Surrogate-model predictions

formula; method; remark; work of separation [J/m²]
Sc2O2S(0001) covered by Ac(111); estimated r2SCAN+rVV10; this method failed a lab check: work of separation; 0.94
hexagonal CdS(0001)A covered by Ti2GaC(0001); estimated r2SCAN+rVV10; this method failed a lab check: work of separation; 3.78
film of Ca(001) on antifluorite-type Li2O(110); estimated r2SCAN+rVV10; this method failed a lab check: a work of adhesion's change between two substrates; 0.76
RbAlF4(100) covered by 4H SiC(0001)B; estimated r2SCAN+rVV10; -; 1
FeAl6(111) covered by Mo3Ge(100); estimated r2SCAN+rVV10; -; 4.12
tetragonal PbTiO3(210) covered by TiTe2(0001); estimated r2SCAN+rVV10; this method failed a lab check: work of separation; 0.33
BaMg2Sb2(10-11) covered by ScAlO3(110); estimated r2SCAN+rVV10; -; 1.12
V3B4(001) covered by VP(10-10); estimated r2SCAN+rVV10; -; 3.77
NaInSe2(10-11) covered by LuMg(110); estimated r2SCAN+rVV10; this method failed a lab check: work of separation; 1.88
P-4m2 CdZnTe2(100) [zincblende (110)] on Fm-3m Li2Te(110); estimated r2SCAN+rVV10; -; 0.76
ZnSb(010) covered by Ti2AlC(0001); estimated r2SCAN+rVV10; this method failed a lab check: work of separation; 2.95
hexagonal MoS2(0001) covered by TiSb2(101); estimated r2SCAN+rVV10; this method failed a lab check: work of separation; 0.45
AgMg(110) on TiAl-ended Ti3AlN(111) (antiperovskite structure); estimated r2SCAN+rVV10; this method has passed no lab check, and failed one on pairs that react; 2.63
Cu2ZnGeTe4(001) covered by PtSb(10-10); estimated r2SCAN+rVV10; this method failed a lab check: work of separation; 0.83
LiOH(001) covered by SiO2(001) (P41212); estimated r2SCAN+rVV10; -; 2.2
MnF2(100) covered by CoSi2(111); estimated r2SCAN+rVV10; this method failed a lab check: work of separation; 0.76